Compound	Space group	System	Method	Remark	Result
amorphous aluminum-tin-tellurium-selenium (17 at.% Al, 12 at.% Sn, 45 at.% Te and 26 at.% Se)	-	-	ML-r2SCAN+rVV10	a learned potential made the glass	formation energy per atom -0.3 eV/atom
a-Zr21.9Ti7.2Ta3.6O67.3	-	-	ML-r2SCAN+rVV10	a learned potential made the glass	formation energy per atom -3.5 eV/atom
a-Te22Si11.3O66.7	-	-	ML-r2SCAN	a learned potential made the glass	static relative permittivity εr 14
RhNa4H4F	I4/m	-	ML-r2SCAN	-	mh 2.6 m_0
BaMgSbH	P3m1	-	ML-r2SCAN	-	electron effective mass 0.4 m_0
amorphous gallium-silicon-selenium (11 at.% Ga, 14 at.% Si and 75 at.% Se)	-	-	ML-r2SCAN+D3	a learned potential made the glass	formation energy per atom -0.3 eV/atom
Zn2Rh2Y	I4/mmm	-	ML-r2SCAN	-	predicted band-gap energy 0.0 eV
Ir(111) on LiF(001) (rock salt structure)	-	-	ML-r2SCAN+rVV10 with HSE06 band edges	-	n-type barrier height 6.7 eV
Al4SbAs3	Pmn21	(010) surface	ML-r2SCAN+rVV10	-	IP 5.4 eV
junction between β-AlIn0.5Ga0.5O3 and β-AlIn0.25Ga0.75O3, pseudomorphic on β-Al1.25In0.5Ga0.25O3(−201)	-	-	an ML model of a dielectric-dependent hybrid+SOC	this method failed a lab check	conduction-band edge of β-AlIn0.25Ga0.75O3 above that of β-AlIn0.5Ga0.5O3 0.3 eV
Fm-3m CaF2(111) on top of P-4m2 AlInAs2(100) [zincblende (110)]	-	-	ML-r2SCAN+rVV10	this method failed a lab check	W_sep 0.8 J m⁻²
monolayer PdSe2 on Ti(0001)	-	-	ML-r2SCAN+rVV10 with HSE06 band edges	this method failed a lab check	n-type barrier height 1.2 eV
C2Br4H2	P21/c	-	ML-rev-vdW-DF2	-	formation energy 0.0 eV/atom
a-Al24.9La20.4O27.9N26.8	-	-	ML-r2SCAN+rVV10	a learned potential made the glass	modulus of elasticity in tension 108 GPa
amorphous gallium-silicon-selenium (27 at.% Ga, 7 at.% Si and 66 at.% Se)	-	-	ML-r2SCAN with HSE06's shift	a learned potential made the glass; this method failed a lab check	predicted Tauc optical gap 1.6 eV
Mg2CuBaSe4	Cmcm	-	ML-r2SCAN	-	predicted band-gap energy 0.0 eV